ML-r2SCAN gives the (201) surface of NdTa3O9 (C2/m) a surface energy σ of 1.1 J m⁻².
ML-r²SCAN+rVV10 with HSE06 band edges predicts that a Ti-for-Hf substitution (TiHf) in Ba2Hf3Se8 (C2/m) (remark: further charges may be stable) has an E(0/+1) - E_VBM of 0.0 eV.
ML-r2SCAN predicts that crystalline Sc3La/a-Al2O3 (remark: a learned potential made the glass; this method failed a lab check) has an effective workfunction Φ_eff of 3.3 eV.
ML-r2SCAN predicts that a (10-11)-oriented Ba3Ge2 surface (R-3) has a workfunction of 2.2 eV.
ML-r2SCAN predicts that SrMg6Zn (Amm2) has a plasma frequency of 4.6 eV.
ML-HSE06 + SOC predicts that the Ga0.3125Al0.6875As/Ga0.6875Al0.3125As interface on a (001) Si substrate (remark: this method failed a lab check) has a CBO (second layer relative to the first layer) of 0.2 eV.
ML-r²SCAN+U+rVV10 predicts that FeV(PO4)2 (P21/m) has an average effective mass of holes of 10 m₀.
ML-r2SCAN gives rhodium dioxide on an AlGaSb2(110) substrate an areal energy density of the interface of -5.3 J m⁻².
ML-r2SCAN gives a neutral Mo vacancy in Mo4AlC3 (P63/mmc) (Mo-rich) an E_form of 1.5 eV.
ML-r²SCAN+rVV10 predicts that non-crystalline 43.1WO3·19.8Na2O·37.1SiO2 (remark: a learned potential made the glass) has a Young's modulus of elasticity of 38 GPa.
ML-r²SCAN+rVV10 gives Ag2ZnPtS4 (P2_1/c) a hole mass of 1.1 m₀.
ML-r²SCAN+U gives CaLu2MoO6 (P1) (remark: without LO-TO splitting) a highest Γ-point phonon frequency of 685 cm⁻¹.